# A fitted model's guesses for possibly hypothetical materials (not calculations)

With ML-r²SCAN, we obtain for amorphous Al2O3 covered by Hf3Nb (remark: a learned potential made the glass; this method failed a lab check) an effective metal work function of 3.7 eV.
Calculations on glassy Na0.56Ti0.36Si0.08O1.16 with ML-r2SCAN+rVV10 (remark: a learned potential made the glass) yield a density of 3.0 g cm⁻³.
With ML-r²SCAN, we obtain for a (211)-oriented surface of tetragonal Ta2Tc intermetallic (I4/mmm, #139) a work function of 4.0 eV.
Calculations on La2Cl5 (2L) with ML-r2SCAN+rVV10 (remark: this method failed a lab check) yield an ideal work of separation of 0.24 J/m2.